Estimates for ideal, clean interfaces

ML-estimated r2SCAN+rVV10 gives the tetragonal SrGa4(101)/hexagonal BaAg5(10-10) interface a work per unit area to separate the interface into two free surfaces of 1.95 J/m². ML-estimated r2SCAN+rVV10 predicts that the hexagonal YSi2(10-11)/tetragonal Ga2AsP(112) [zincblende (110)] interface (remark: this method failed a lab check: work of separation) has a work per unit area to separate the interface into two free surfaces of 1.01 J/m². ML-estimated r2SCAN+rVV10 predicts that the tetragonal KAgO(110)/orthorhombic GeS(001) interface has a work per unit area to separate the interface into two free surfaces of 0.36 J/m². ML-estimated r2SCAN+rVV10 gives Im-3m Ta(100) on P21/m Ta2Se3(10-1) a work per unit area to separate the interface into two free surfaces of 2.31 J/m². ML-estimated r2SCAN+rVV10 gives brookite-structured TiO2(110) with a Bi(0001) overlayer (remark: this method failed a lab check: a work of adhesion's change between two substrates) a reversible work per unit area to separate the interface into two free surfaces of 0.37 J/m². ML-estimated r2SCAN+rVV10 predicts that the cubic Cu3VSe4(110)/tetragonal CuGaSe2(110) interface has a work per unit area to separate the interface into two free surfaces of 0.68 J/m². ML-estimated r2SCAN+rVV10 predicts that Fm-3m MgS(100) on R-3c GaF3(11-20) has a work per unit area to separate the interface into two free surfaces of 0.68 J/m². ML-estimated r2SCAN+rVV10 predicts that the tetragonal Ba2CaWO6(112)/rhombohedral KErS2(10-14) interface has a work per unit area to separate the interface into two free surfaces of 0.81 J/m². ML-estimated r2SCAN+rVV10 gives the cubic Rh(110)/monoclinic NbSb2(10-1) interface a work per unit area to separate the interface into two free surfaces of 3.37 J/m². ML-estimated r2SCAN+rVV10 gives C2/m Ga2O3(100) on P-4m2 AlGaAs2(100) [zincblende (110)] a work per unit area to separate the interface into two free surfaces of 0.63 J/m². ML-estimated r2SCAN+rVV10 gives the monoclinic MoTe2(001)/cubic Ti3InN(100) interface a work per unit area to separate the interface into two free surfaces of 1.28 J/m². ML-estimated r2SCAN+rVV10 gives the orthorhombic MoO3(100)/orthorhombic V2MoO8(010) interface a work per unit area to separate the interface into two free surfaces of 0.51 J/m².